Estimates for ideal, clean interfaces

Q: What does ML-estimated r2SCAN+rVV10 give for a cubic Fe(100)/cubic LaNi2(110) junction?
A: The work of separation is 3.22 J/m².

Task: estimate the ML-estimated r2SCAN+rVV10 result for a rhombohedral NaYS2(0001)/trigonal La2O3(01-11) junction.
Answer: work of separation 0.57 J/m²

Q: What does ML-estimated r2SCAN+rVV10 give for Pnma Sb2S3(100) on Fm-3m Rb2S(110)?
A: The work of separation is 0.55 J/m².

Task: estimate the ML-estimated r2SCAN+rVV10 result for a tetragonal BiOI(001)/cubic Rb2SnCl6(110) junction.
Answer: work of separation 0.13 J/m²